Calculated results with some random noise added

Task: estimate the approximate HSE06 result for Si at a site normally held by Hf paired with an interstitial N atom at nearest-neighbour distance in monoclinic HfO2 (P21/c) (remark: the host may rearrange around Si_Hf–N_i(-3)).
Answer: -1/-3 transition level relative to the CBM (downward) 2.02 eV

Task: estimate the approximate HSE06 result for a Fe atom occupying a Ga site paired with interstitial Ga in wurtzite GaN (remark: Fe_Ga–Ga_i(+2) has rearranged away from the named sites; Fe_Ga–Ga_i(+1) has rearranged away from the named sites).
Answer: +2/+1 transition level relative to the CBM (downward) 1.82 eV